A fitted model's guesses for materials that may not exist

When melt-quenched amorphous Si–Ga–Ti–O–N (19.6 at.% Si, 16.4 at.% Ga, 3.1 at.% Ti, 42.6 at.% O and 18.3 at.% N) is calculated with ML-r2SCAN with HSE06's shift (remark: a learned potential made the glass; this method failed a lab check), the predicted optical band gap E_g from the Tauc plot is 3.80 eV.
When amorphous Nb46Ta28Ti26 oxide is calculated with ML-r2SCAN with HSE06's shift (remark: a learned potential made the glass; this method failed a lab check), the predicted optical band gap E_g from the Tauc plot is 4.18 eV.
We ran ML-r2SCAN with HSE06's shift on melt-quenched amorphous La–Zr–Ge–O (14.3 at.% La, 13.6 at.% Zr, 7.9 at.% Ge and 64.3 at.% O) (remark: a learned potential made the glass; this method failed a lab check) and found that its predicted optical band gap E_g from the Tauc plot is 5.31 eV.
When melt-quenched amorphous AlSbSeS (atomic ratio Al:Sb:Se:S = 32:16:15:37) is calculated with ML-r2SCAN with HSE06's shift (remark: a learned potential made the glass; this method failed a lab check), the predicted optical band gap E_g from the Tauc plot is 1.72 eV.
We ran ML-r2SCAN with HSE06's shift on melt-quenched amorphous Ta–Ga–Si–O (17.6 at.% Ta, 12.7 at.% Ga, 2.3 at.% Si and 67.5 at.% O) (remark: a learned potential made the glass; this method failed a lab check) and found that its predicted optical band gap E_g from the Tauc plot is 4.90 eV.
When melt-quenched amorphous Hf–Ta–Zr–O (13 at.% Hf, 9.8 at.% Ta, 8.9 at.% Zr and 68.3 at.% O) is calculated with ML-r2SCAN with HSE06's shift (remark: a learned potential made the glass; this method failed a lab check), the predicted optical band gap E_g from the Tauc plot is 4.90 eV.
We ran ML-r2SCAN with HSE06's shift on amorphous Al52Ge17B16Si15 oxide (remark: a learned potential made the glass; this method failed a lab check) and found that its predicted optical band gap E_g from the Tauc plot is 5.24 eV.
We ran ML-r2SCAN with HSE06's shift on melt-quenched amorphous Zr–Nb–Y–O (20 at.% Zr, 8.2 at.% Nb, 4.6 at.% Y and 67.3 at.% O) (remark: a learned potential made the glass; this method failed a lab check) and found that its predicted optical band gap E_g from the Tauc plot is 4.47 eV.
We ran ML-r2SCAN with HSE06's shift on melt-quenched amorphous NbSiSeS (atomic ratio Nb:Si:Se:S = 30:37:14:19) (remark: a learned potential made the glass; this method failed a lab check) and found that its predicted optical band gap E_g from the Tauc plot is 2.00 eV.
We ran ML-r2SCAN with HSE06's shift on melt-quenched amorphous AsSbSe (atomic ratio As:Sb:Se = 43:23:34) (remark: a learned potential made the glass; this method failed a lab check) and found that its predicted optical band gap E_g from the Tauc plot is 0.91 eV.
We ran ML-r2SCAN with HSE06's shift on amorphous Ge32As9Se59 (remark: a learned potential made the glass; this method failed a lab check) and found that its predicted optical band gap E_g from the Tauc plot is 1.40 eV.
We ran ML-r2SCAN with HSE06's shift on melt-quenched amorphous GeSbSe (atomic ratio Ge:Sb:Se = 23:9:68) (remark: a learned potential made the glass; this method failed a lab check) and found that its predicted optical band gap E_g from the Tauc plot is 1.69 eV.
We ran ML-r2SCAN with HSE06's shift on melt-quenched amorphous GeAsTe (atomic ratio Ge:As:Te = 28:36:36) (remark: a learned potential made the glass; this method failed a lab check) and found that its predicted optical band gap E_g from the Tauc plot is 0.57 eV.
We ran ML-r2SCAN with HSE06's shift on amorphous Hf64Ga36 oxide (remark: a learned potential made the glass; this method failed a lab check) and found that its predicted optical band gap E_g from the Tauc plot is 5.15 eV.
When melt-quenched amorphous Si–Hf–O–N (31.2 at.% Si, 6.9 at.% Hf, 33.4 at.% O and 28.5 at.% N) is calculated with ML-r2SCAN with HSE06's shift (remark: a learned potential made the glass; this method failed a lab check), the predicted optical band gap E_g from the Tauc plot is 4.23 eV.
We ran ML-r2SCAN with HSE06's shift on melt-quenched amorphous Si–Ta–O (29.1 at.% Si, 3.6 at.% Ta and 67.3 at.% O) (remark: a learned potential made the glass; this method failed a lab check) and found that its predicted optical band gap E_g from the Tauc plot is 5.92 eV.